Rough figures, taken from calculations and perturbed at random.

For a carbon–magnesium defect pair (C_{Si}–Mg_{Si}) in α-quartz silica (remark: the host may rearrange around C_Si–Mg_Si(+1); C_Si–Mg_Si can rearrange into a lower defect), the transition level above valence band (+1/0) at the approximate r²SCAN level of theory is 0.38 eV.
The entry for diffusion of interstitial calcium in orthorhombic yttrium fluoride (q=+2) records the approximate r²SCAN upper bound on the migration barrier (in all three dimensions) as 1.9 eV.
For the InAs₀.₃₁₂₅P₀.₆₈₇₅/In₀.₈₁₂₅Al₀.₁₈₇₅As₀.₆₂₅P₀.₃₇₅ heterojunction grown on InP(001), we find the approximate HSE06 + SOC hole barrier from the first layer into the second to be -0.07 eV.
With exchange and correlation described by approximate HSE06, the binding energy (positive if they attract) (Fermi level at the conduction band's bottom) for a silicon–yttrium defect pair (Si_{Al}–Y_{Al}) in α-alumina (R3̄c) (remark: Si_Al–Y_Al(-3) may not be converged; some electrons of Si_Al–Y_Al(-3) may be the host's own; some electrons of Si_Al(-3) may be the host's own) is 1.28 eV.
Using approximate HSE06 + SOC, we find that the shift of the electron barrier for a substitutional arsenic dopant at the amorphous-Ti₀.₅₀Si₀.₅₀-on-Si contact (wide sample 9, atomic layer 1, Si site 2, neighbouring atoms: 1 Ti and 4 Si) is about -0.15 eV.
In the approximate HSE06 description of a boron–phosphorus defect pair (B_{Si}–P_{C}) in 4H-silicon carbide (remark: B_Si–P_C(0) can rearrange into a lower defect), the binding energy (positive if they attract) (between neutral defects) is about 4.78 eV.
Checked the approximate HSE06 + SOC hole barrier from the first layer into the second for the In₀.₈₇₅Ga₀.₁₂₅As/GaAs₀.₃₁₂₅Sb₀.₆₈₇₅ heterojunction grown on InP(001) and got -0.7 eV.
The approximate r²SCAN result for the migration barrier (within the (0 0 1) plane) of diffusion of interstitial bromine in 4H-silicon carbide (q=-1) is 0.93 eV.
Density functional theory with approximate r²SCAN+rVV10 with HSE06 band edges puts the electron barrier from the lower sheet into the upper for SnSe on BiBrTe at 1.12 eV.
[approximate r²SCAN] The metastable transition level above valence band (0/-1) for N on As's site next to a vacancy of As in zinc-blende GaAs (F-43m) (remark: N_As–v_As can rearrange into a lower defect) is about 0.24 eV.
If approximate HSE06 is used for the Si₀.₅Ge₀.₅/Ge(001) interface containing Na interstitials (sheet concentration of 1.55×10¹⁴ atoms/cm²) (remark: the alloy is an ordered stand-in), the resulting energy relative to the main interface site (as an interstitial, in the interior of Ge) is about 0.09 eV.
